Machine-learning estimates, not calculations

According to surrogate HSE06, a pair made of a Zr-on-Si substitution and a La-on-Hf substitution in HfSiO4 (space group I4_1/amd, No. 141) has an Eb ((La(Hf)-Zr(Si))^+ from La(Hf)^+ + Zr(Si)^0, isolated defects minus complex) of 0.14 eV.

At the ML-estimated HSE06 level, a pair made of a Ti-on-B substitution and a Be-on-B substitution in cubic BAs shows an Eb ((Be(B)-Ti(B))^0 from Be(B)^- + Ti(B)^+, isolated defects minus complex) of 0.58 eV.